Estimates from a network trained on simulations for materials that may not exist:

[ML-r2SCAN+rVV10 with HSE06 band edges] Ia-3 Mg3P2(110) contacted by P63/mmc AuSn(10-11) (remark: this method failed a lab check): E_c − E_F at the interface = 0.69 eV
[ML-r2SCAN+rVV10 with HSE06 band edges] Cmcm YSi(010) on I4/mmm Bi2O2Te(101) (remark: this method failed a lab check): E_c − E_F at the interface = -0.68 eV
[ML-r2SCAN+rVV10 with HSE06 band edges] R-3c TeO3(10-11) contacted by Fm-3m Al(111) (remark: this method failed a lab check): E_c − E_F at the interface = -0.35 eV
[ML-r2SCAN+rVV10 with HSE06 band edges] P63mc BeO(11-20) contacted by P63/mmc V2AlC(0001) (remark: this method failed a lab check): E_c − E_F at the interface = 4.50 eV
[ML-r2SCAN+rVV10 with HSE06 band edges] P-3m1 SrMg2As2(0001) contacted by Im-3m W(110), lattice match 2 (remark: this method failed a lab check): E_c − E_F at the interface = 0.33 eV
[ML-r2SCAN+rVV10 with HSE06 band edges] R-3m MgCN2(01-12) contacted by R-3m SrSn2As2(0001) (remark: this method failed a lab check): E_c − E_F at the interface = 2.59 eV
[ML-r2SCAN+rVV10 with HSE06 band edges] F-43m ZnS(100) contacted by P42/mnm IrO2(101) (remark: this method failed a lab check): E_c − E_F at the interface = 2.01 eV
[ML-r2SCAN+rVV10 with HSE06 band edges] Pnma YAlO3(100) contacted by Im-3m Fe(100) (remark: this method failed a lab check): E_c − E_F at the interface = 2.72 eV
[ML-r2SCAN+rVV10 with HSE06 band edges] Cmcm NiB(111) on P21/c LaVO4(010) (remark: this method failed a lab check): E_c − E_F at the interface = 1.09 eV
[ML-r2SCAN+rVV10 with HSE06 band edges] Fm-3m SrS(100) contacted by Im-3m Ta(100) (remark: this method failed a lab check): E_c − E_F at the interface = 0.19 eV
[ML-r2SCAN+rVV10 with HSE06 band edges] P63/mmc Ho(10-11) on Pna21 LiB3O5(100) (remark: this method failed a lab check; 4f levels left out): E_c − E_F at the interface = 2.59 eV
[ML-r2SCAN+rVV10 with HSE06 band edges] Fm-3m Rh(100) on Fm-3m Li2S(111) (remark: this method failed a lab check): E_c − E_F at the interface = 1.24 eV
[ML-r2SCAN+rVV10 with HSE06 band edges] R-3m CuRhO2(01-12) contacted by P-6m2 WN(0001) (remark: this method failed a lab check): E_c − E_F at the interface = 1.14 eV
[ML-r2SCAN+rVV10 with HSE06 band edges] F-43m BeS(110) contacted by Fm-3m Cu(100) (remark: this method failed a lab check): E_c − E_F at the interface = 1.54 eV
[ML-r2SCAN+rVV10 with HSE06 band edges] P-6m2 NbN(10-10) on I-42d ZnGeP2(101) (remark: this method failed a lab check): E_c − E_F at the interface = 1.25 eV
[ML-r2SCAN+rVV10 with HSE06 band edges] C2/m AlNbO4(110) contacted by Fm-3m ScSe(100) (remark: this method failed a lab check): E_c − E_F at the interface = 0.44 eV